formula; symmetry; case; theory; remark; result
Mg4Al2CoSiPd5; P4/mmm; -; ML-GGA-PBEsol; -; K0 124 GPa
antimony pentoxide; C2/c; -; ML-r²SCANh; -; static k value 12.1
silver pyrovanadate (110) surface; C2; -; ML-RPBE; -; RPBE adsorption energy of O 3.09 eV
LaSeI; Pnma; -; ML-r²SCAN; -; high-frequency dielectric constant ε∞ (r2SCAN) 6.32
SbHCl6; P-1; -; ML-HSE; -; predicted band-gap energy 3.12 eV
ML MoSe2/Tl(0001); -; -; ML-r²SCAN+rVV10; -; unrelaxed work of adhesion 0.48 J m⁻²
Mo4Pb3SrO16; P-4; -; ML-r²SCAN; -; high-frequency dielectric constant ε∞ (r2SCAN) 4.37
amorphous HfO2-SiO2-La2O3 (molar ratio 86.5:9.4:4.2); -; -; ML-r²SCAN+rVV10; a learned potential made the glass; formation energy -3.68 eV atom⁻¹
amorphous Te55Al37La8 oxide; -; -; an ML model of a learned potential; -; ρ_mass 4.29 g/cc
IrRh6Ru9MgLa3As48; R-3; -; ML-r²SCAN; -; predicted band-gap energy 0.00 eV
Cu with Hg in solid solution (500 K); -; -; ML-r²SCAN; -; grain-boundary segregation free energy ΔG_seg -0.54 eV
In2Ba3NO2; P4_2/mcm; -; ML-r²SCAN; -; bulk resistivity at room temperature 66 μΩ-cm
GaAs1−xPx (x = 0.0625)/Al0.6875Ga0.3125As0.125P0.875 interface, pseudomorphic on GaP(110); -; -; ML-HSE06 + spin-orbit coupling; this method failed a lab check; valence band step from Al0.6875Ga0.3125As0.125P0.875 to GaAs0.9375P0.0625 1.02 eV
Sn3Al2S6; Pna2_1; -; ML-r²SCAN+rVV10; -; me* 0.73 m0
ScCdSbTe; P63mc; (10-10) surface; ML-r²SCAN+rVV10; -; γ_surf 0.59 J m⁻²
GaN/In0.125Al0.8125Ga0.0625N interface, pseudomorphic on In0.25Ga0.75N(10−10); -; -; ML-HSE06 + spin-orbit coupling; this method failed a lab check; conduction band step from GaN to In0.125Al0.8125Ga0.0625N 0.52 eV